Estimates from a network trained on simulations

Li1 Nb3 O8 [Cmcm, No. 63], substitutional C on the O site | ML-HSE06 (remark: further charges may be stable) | (−1/0) CTL below the CBM 1.35 eV